1. cubic Ca (100)/cubic ScPdSb (100) interface: ML-r2SCAN+rVV10 with HSE06 band edges (remark: this method failed a lab check) electron barrier 0.34 eV
2. P21/m ZrTe3(001) on F-43m BeTe(110): ML-r2SCAN+rVV10 with HSE06 band edges (remark: this method failed a lab check) electron barrier 1.95 eV